These notes report only estimates from a machine-learned model of what the named methods would give, not calculations or measurements. Some random noise has been added.

As for the Mg2NV cluster in Si, the total binding energy (energy released on assembling the neutral cluster from isolated neutral defects) with estimated HSE06 comes out at about 5.85 eV.
Estimated r2SCAN interfacial dopant segregation energy for ZrSi2 on Ge(110) with an interstitial Ni atom at the interface (remark: an idealized interface): -2.5 eV.
The interstitial trapping energy (energy before capture minus energy after, neutral charge states throughout) obtained with estimated HSE06 for O at an interstitial site bound to the BV complex in silicon is 2.5 eV.
When a single Na atom replacing W and Fe on the W sublattice in adjacent positions in the monolayer WS2 lattice (remark: all defects neutral) is treated with estimated HSE06, the defect-pair binding energy is about 0.54 eV.
The estimated HSE06 number for the defect-defect binding energy of monoclinic HfO2 with a vacancy left by a missing O atom sitting right next to the As-on-Hf substitution (remark: all defects neutral) is 1.74 eV.
Estimated r2SCAN+rVV10 impurity-modified work of separation for the interface between Sn(100) and scheelite-type HfGeO4(001) containing F at a coverage of 0.40 ML (remark: this method failed a lab check: a work of adhesion's change between two substrates): about 1.13 J/m².
For the neutral-state binding energy of the nearest-neighbour pair of a substitutional Ba atom and one Li atom in an interstitial position in silicon, estimated HSE06 yields about 1.5 eV.
